Estimates for ideal, clean interfaces

ML-estimated r2SCAN+rVV10 run on Mo(110) on Mg-ended KMgF3(001) (cubic perovskite structure) (remark: this method failed a lab check: a work of adhesion's change between two substrates) finished: interfacial work of separation = 0.56 J/m2
ML-estimated r2SCAN+rVV10 run on Pnma Nb2C(100) on P42/mnm GeO2(100) (remark: this method failed a lab check: work of separation) finished: interfacial work of separation = 2.58 J/m2
ML-estimated r2SCAN+rVV10 run on fcc Rh (100)/cubic Ge (100) interface (remark: this method failed a lab check: work of separation) finished: interfacial work of separation = 3.31 J/m2
ML-estimated r2SCAN+rVV10 run on orthorhombic BaB2Se6 (001)/cubic ScN (100) interface finished: interfacial work of separation = 0.43 J/m2
ML-estimated r2SCAN+rVV10 run on hexagonal MgB2 (10-11)/cubic YbHg (100) interface finished: interfacial work of separation = 2.01 J/m2
ML-estimated r2SCAN+rVV10 run on rutile RuO2 (100)/tetragonal Si3Ge (112) [diamond structure (110)] interface (remark: this method failed a lab check: work of separation) finished: interfacial work of separation = 3.12 J/m2
ML-estimated r2SCAN+rVV10 run on orthorhombic CuTe (001)/orthorhombic Rb2P3 (111) interface (remark: this method failed a lab check: work of separation) finished: interfacial work of separation = 0.5 J/m2
ML-estimated r2SCAN+rVV10 run on rhombohedral B13C2 (0001)/CsCl-type PrCd (110) interface finished: interfacial work of separation = 3.01 J/m2
ML-estimated r2SCAN+rVV10 run on cubic BAs (111)B/marcasite-type OsSb2 (010) interface finished: interfacial work of separation = 1.91 J/m2
ML-estimated r2SCAN+rVV10 run on Pnma TiSi(001) on P63/mmc Co(0001) finished: interfacial work of separation = 3.69 J/m2
ML-estimated r2SCAN+rVV10 run on monoclinic Nb2Se (001)/Heusler Co2MnGe (111) interface finished: interfacial work of separation = 2.58 J/m2
ML-estimated r2SCAN+rVV10 run on orthorhombic KNbO3 (010)/antifluorite Na2O (110) interface finished: interfacial work of separation = 1.63 J/m2
ML-estimated r2SCAN+rVV10 run on loellingite FeAs2 (101)/rhombohedral CuAlO2 (01-12) interface finished: interfacial work of separation = 0.88 J/m2
ML-estimated r2SCAN+rVV10 run on tetragonal SrNb4O6 (001)/trigonal MgBe2N2 (10-11) interface (remark: this method failed a lab check: work of separation) finished: interfacial work of separation = 1.14 J/m2
ML-estimated r2SCAN+rVV10 run on cubic Sr3SnO (110)/orthorhombic Fe3Al2Si4 (010) interface finished: interfacial work of separation = 1.39 J/m2
ML-estimated r2SCAN+rVV10 run on Pu2C3-type Y2C3 (110)/rhombohedral Ni3S2 (01-12) interface finished: interfacial work of separation = 2.69 J/m2